A machine-learned model estimated all of the following values to approximate the stated functional; they are not calculations or measurements. Some random noise has been added.

For a single Sb atom replacing S and Sb occupying one S site in adjacent positions in the 1L-WS2 lattice, surrogate HSE06 gives the binding energy (separated minus paired, all defects neutral) as 0.1 eV.
Evaluating the binding energy Eb for neutral pair from neutral constituents (> 0 is attractive) for a defect pair of N substituting for O and Te substituting for O in tetragonal SnO with surrogate HSE06 gives about 0.13 eV.
Surrogate r2SCAN puts the segregation energy (dopant energy at the best interface site minus that inside the semiconductor) for substitutional Sn sitting between the a-Zr0.8Sc0.2O1.9 film and the Ge(001) surface (remark: an idealized interface; a learned potential made the glass) at about 0.4 eV.
Estimated pairing energy (energy released on pairing) for neutral pair from neutral constituents for a zirconium–iron defect pair (Zr(i)–Fe(Sn)) in tetragonal tin(II) oxide (surrogate HSE06): 1.1 eV.
The entry for a pair made of an interstitial Pd atom and O replacing Ge (Pd_{i}–O_{Ge}) in zinc-blende SiGe (F-43m, ordered arrangement of the alloy atoms) records the surrogate HSE06 binding energy (positive if they attract) (between neutral defects) as 2.11 eV.
Within surrogate r2SCAN+rVV10, the work of separation for CuAu(101) in contact with TiSi2(010) (C49 type) across an interface containing 8.8 atoms of H per square nanometre (remark: this method has passed no lab check, and failed one on pairs that react) comes to 1.7 J/m².
With the surrogate HSE06 functional, the E$_{b}$ (positive = bound) for neutral defects for the nitrogen-aluminum pair (N$_\text{Si}$–Al$_\text{i}$) in zinc-blende GeSi (ordered alloy structure) works out to 3.1 eV.
Surrogate r2SCAN | As occupying one Si site where TaN (rock salt) meets SiGe(110) (remark: an idealized interface) | solute segregation energy (energy with the dopant at its preferred interface site less that with it in the semiconductor) | about -1.7 eV
Density functional theory with surrogate HSE06 puts the total complex binding energy (summed formation energies of the neutral constituents minus that of the neutral cluster) for the dopant-decorated vacancy AsS3V in Ge at about 8.2 eV.
Going by surrogate HSE06, the association energy (isolated defects minus complex) for neutral defects for Cd on Ge's site next to O on Ge's site in diamond-cubic Ge (Fd-3m) should be 1.9 eV.
Q: What is the surrogate HSE06 pairing energy for neutral pair from neutral constituents (> 0 is attractive) for vanadium on Ge's site next to interstitial S in zinc-blende SiGe (F-43m, an ordered alloy)? A: about 2.4 eV.
For the binding energy (neutral defects, energy released on pairing) of a nearest-neighbor Cu_i–Ca_Ge pair in diamond-cubic Ge, surrogate HSE06 yields 2.28 eV.
If surrogate HSE06 is used for S on Si's site next to Zn on Si's site in diamond cubic Si (Fd-3m), the resulting binding energy (isolated defects minus complex) for neutral pair from neutral constituents is 2.9 eV.
Note that the surrogate r2SCAN work of separation after relaxation for the Cr(110)/ZrO2(111) (baddeleyite type) stack with 12.1 atoms/nm² of B between the layers (remark: not checked against measurements) is 1.49 J/m².
Within the surrogate r2SCAN approximation, the work of separation for the Cu(111)/rutile-type RuO2(110) boundary decorated with 1.1e15 N atoms per square centimetre (remark: not checked against measurements) takes the value about 0.13 J/m².
